Machine-learning estimates, not calculations

{"compound": "film of TiTe₂(0001) on cubic GaN(111)B", "method": "ML-r²SCAN+rVV10", "remark": "this method failed a lab check: work of separation", "interface separation energy [J/m²]": 0.58}